Rough figures, taken from calculations and perturbed at random.

Approximate r²SCAN puts the segregation energy per defect for the Cu Σ13(510) GB with interstitial S at site 1 at -0.62 eV.
Based on approximate r2SCAN (VASP, on a learned potential's structure, coarse mesh), the segregation energy per defect for a (21-30) grain boundary in Ru, second form, with its tight atom taken out is estimated at -0.89 eV.
The approximate r²SCAN data give the segregation energy per defect for a Σ3(112) grain boundary in Cu with S for its roomy atom as about -0.45 eV.
For the S-segregated Σ5(210) boundary in Rh (interstitial position 1), approximate HSE06 (VASP, on a learned potential's structure, coarse mesh) gives the segregation energy per defect as -1.93 eV.
We consider a Σ5(310) boundary in Mo with S segregated to interstitial position 1 and to the small-volume substitutional position, for which the approximate r²SCAN segregation energy per defect is -2.35 eV.
Question: For a Σ11(113) grain boundary in Ir with substitutional P at the loose site, what is the segregation energy per defect in approximate r2SCAN (VASP, on a learned potential's structure, cutoff ev: 450, mesh ang: 32)? Answer: -1.98 eV.
We consider the Σ7(123) GB of Ir co-doped with Si (interstitial position 2) and C (interstitial position 3), for which the approximate LDA (VASP, on a learned potential's structure, mesh ang: 32) segregation energy per defect is -0.59 eV.
Modelling a Σ9(114) grain boundary in Cu with O at interstitial site 1 and substitutional O at the loose site with approximate r2SCAN (Ansatz, relaxing), one finds that the segregation energy per defect is about -0.49 eV.
In this work, the segregation energy per defect for a Σ13(510) grain boundary in Cu (second structure) with vacancies at both the loose site and the tight site at the approximate r²SCAN level is about -1.25 eV.
